Properties predicted by machine learning for real and hypothetical materials (not calculations).

With ML-r²SCAN+rVV10, we obtain for TlAsS2 [P-1] a CBM effective mass of 0.5 m_e.